compound, symmetry, system, theory, remark, result
ZnAl2Se4, "C2/m, monoclinic", "neutral Zn-site vacancy, Zn-rich conditions", ML-DFT-r2SCAN, -, formation energy 1.54 eV
Ba5SrTe2O12, "I41/a, tetragonal", -, ML-r2SCAN+rVV10, -, estimated energy band gap 4.10 eV
Ni5B6Se3O20, "P-1, triclinic", "(01-1) slab, from the bulk band edges", ML-r2SCAN+U, -, ionization energy 6.90 eV
PaNbO5, Pbcm, (110) surface, ML-DFT-r2SCAN, -, ionization energy 7.11 eV
amorphous 52Ta2O5-22.4TeO2-17.6SiO2-8Bi2O3 (mol%), -, -, ML-DFT-r2SCAN, a learned potential made the glass, dielectric constant κ (static) 17.4
AlZnMo2AsO7, "P-6c2, hexagonal", -, ML-DFT-r2SCAN, -, estimated energy band gap 0.86 eV
Cs5La6NiBi4As2, "P-62m, hexagonal", "neutral As-site vacancy, As-rich conditions", ML-DFT-r2SCAN, -, formation energy 3.94 eV
amorphous Sb26Ge18S53Te3, -, -, ML-DFT-r2SCAN, a learned potential made the glass, dielectric constant κ (static) 15.0
Er3Co2Ge4, "C2/m, monoclinic", -, ML-DFT-HSE06, 4f levels left out, estimated energy band gap 0.00 eV
amorphous Ge52Se48, -, -, ML-r2SCAN with HSE06's shift, a learned potential made the glass; this method failed a lab check, estimated optical band gap E_g from the Tauc plot 0.76 eV
"largely disordered LaSb on Al2O3, interfacial oxygen 4.5 nm⁻²", -, -, ML-DFT-r2SCAN, a learned potential made the glass, unrelaxed interfacial separation energy per unit area 2.78 J m⁻²
MgPdF6(0001) deposited on La2O2Se(01-11), -, -, ML-r2SCAN+rVV10 with HSE06 band edges, -, ΔE_v (film relative to the substrate) -3.46 eV